Estimated by a model fitted to DFT

Ca(001) on NiSi2(110) (fluorite structure)
functional: estimated r²SCAN+rVV10
remark: this method has passed no lab check, and failed one on pairs that react
separation work: 2.19 J m⁻²